Machine-learning estimates, not calculations

Ge (100) covered by InTe (100) by ML-predicted r2SCAN+rVV10 (remark: this method failed a lab check: work of separation) -> ideal work of separation (W_sep) 0.97 J/m^2
Ti2O3 (01-12) covered by Pd3B (001) by ML-predicted r2SCAN+rVV10 -> ideal work of separation (W_sep) 1.93 J/m^2
Ir (111) on top of zircon-structured ScPO4 (100) by ML-predicted r2SCAN+rVV10 (remark: this method failed a lab check: a work of adhesion's change between two substrates) -> separation work 0.66 J/m^2
MnSe (100) covered by MoO3 (100) by ML-predicted r2SCAN+rVV10 -> ideal work of separation (W_sep) 0.81 J/m^2